Output of a DFT surrogate for known or invented materials (not first-principles results).

Calculations on the (001) surface of CuSe [Pmmn] with ML-LDA yield a work function Φ of 5.39 eV.